A fitted model's guesses.

## CrRu4Al3 [Fmm2], (012) surface
ML-RPBE results
CO adsorption energy using the revised PBE functional of Hammer, Hansen and Nørskov: -2.03 eV

## BaSrCa2Ni2F12 [P-1]
ML-r²SCAN+U results
CBM effective mass: 22.9 m0

## MoCr2C [Cmcm], (010)-oriented surface
ML-RPBE results
RPBE-calculated oxygen adsorption energy ΔE_O*: -1.48 eV

## CsYMnS3 [Cmcm], (100)-oriented surface
ML-r2SCAN results
specific surface energy: 0.54 J m-2

## Ca3N24F2 [P6/mmm]
ML-r²SCAN+rVV10 results
shear modulus μ: 14.0 GPa

## RuZn3/aluminum nitride (0001) metal-semiconductor junction
ML-r2SCAN results
interface energy: 1.77 J m-2

## Hf3SnO8 [P-1]
ML-HSEsol results
enthalpy of formation: -3.22 eV/atom

## RbSm2Ag3Se5 [Cmcm]
ML-r²SCAN+rVV10 results
remark: without LO-TO splitting
highest phonon wavenumber at q = 0 (without LO–TO splitting): 194 cm⁻¹

## Rb3PaGe2O8 [P-3m1], at 300 K
ML-r2SCAN results
lattice thermal conductivity κl in the absence of isotopic disorder: 1.33 W m-1 K-1

## Dy2Pd2O5 [P42/m], Zn on Dy's site
ML-DD-RSH-CAM results
remark: further charges may be stable; 4f levels left out
(0/+1) thermodynamic transition level above the valence band edge: 0.38 eV

## Y8ThSi2Ag3S12 [Pnma]
ML-r2SCAN results
shear modulus μ: 41.3 GPa

## YMgPaNiO6 [Cc]
ML-r2SCAN results
CBM effective mass: 28 m0

## Sr6AuZn [Amm2]
ML-r²SCAN+rVV10 results
bulk modulus B0: 17.3 GPa

## Ti0.56Si0.44O2 glass
ML-r²SCAN+rVV10 results
remark: a learned potential made the glass
per-atom formation energy: -3.12 eV/atom

## Pd3Mo [P63/mmc], (20-21)-oriented surface
ML-r2SCAN results
E_vac − EF: 4.93 eV

## Mg3ZnTe4 [P-43m], (210)-oriented surface
ML-RPBE results
RPBE-calculated hydrogen adsorption energy ΔE_H*: 1.14 eV

## triclinic BiNbO4, interstitial H (H_i)
ML-HSE06 results
remark: further charges may be stable
(0/+1) thermodynamic transition level above the valence band edge: 3.23 eV

## InAlP2 [I-42d], V on Al's site
ML-r²SCAN with HSE06 band edges results
remark: further charges may be stable
(-1/0) thermodynamic transition level above the valence band edge: 2.06 eV

## PtAg2Au2 [P-1], (001) surface
an ML model of the study of adsorption in HSE06 (starting from r²SCAN's structures) results
ΔE_H* (HSE06): -0.14 eV

## MnGe2Se4 [P-3m1]
ML-r²SCAN+rVV10 results
predicted band gap: 0.00 eV

## IrSi3P3 [P21]
ML-HSE06 results
electronic part of the relative permittivity (εel): 12.8

## ScNi on AlGaN2(000-1)
ML-r²SCAN with HSE06 band edges results
remark: this method failed a lab check
n-type barrier height: 1.13 eV

## barium(110)/dimolybdenum carbide (110) stack
ML-r²SCAN+rVV10 results
remark: this method failed a lab check
ideal work of separation: 2.17 J m-2

## Sc2(CN2)3 [R-3c], Si atom occupying a N lattice site (SiN)
ML-r²SCAN with HSE06 band edges results
remark: further charges may be stable
(-1/0) thermodynamic transition level above the valence band edge: 3.02 eV